amorphous SiO2/HfO2 stack with an oxide layer whose cations are 75% germanium and 25% tin / ML-r²SCAN (remark: a learned potential made the glass; this method failed a lab check; the HfO2 is largely crystalline) / threshold shift -0.081 V
N4NbPRb2 (Aea2) / ML-r²SCAN / estimated band gap 2.65 eV
Ca3ZnTa2O9 (P-3m1) / ML-r²SCAN (remark: without LO-TO splitting) / top optical phonon 870 cm-1
C18H28GaN14O2Se2 (P-1) / ML-r2SCAN+rVV10 / mean electron mass 11.4 m_e
amorphous zirconium barium hafnium aluminum oxide (Zr0.76Ba0.11Hf0.09Al0.04O1.87) / ML-r2SCAN with HSE06's shift (remark: a learned potential made the glass; this method failed a lab check) / estimated Tauc gap 5.21 eV
zirconium boride (P6/mmm) / ML-r²SCAN / phonon-limited resistivity at 300 K 5.7 μΩ cm
RbGe3As3 (Pnma), S on As's site / ML-HSE (remark: further charges may be stable) / transition level above valence band (0/-1) 1.07 eV
TiNb3V8 (P3m1) / ML-r²SCAN / bulk modulus 182 GPa
Fe2GeRu (Fm-3m), single Ru ↔ Ge site swap, charge: 0 / ML-r²SCAN / energy to exchange two nearby atoms 0.88 eV
Al0.4375Ga0.5625As0.75P0.25/Al0.3125Ga0.6875As0.625P0.375 heterojunction on a (110) GaAs substrate / ML-HSE06 + SOC (remark: this method failed a lab check) / hole barrier from the first layer into the second -0.03 eV
ZrCr on amorphous Al2O3 / ML-r²SCAN (remark: a learned potential made the glass) / unrelaxed work of separation 3.33 J/m²
Cs4NiP3PdSb (P21/m) / ML-HSE / estimated band gap 1.19 eV